{"compound": "Fe(C2H5)2(SO4)2", "space_group": "P-1", "method": "ML-r²SCAN+U+rVV10", "transverse contraction ratio": 0.311}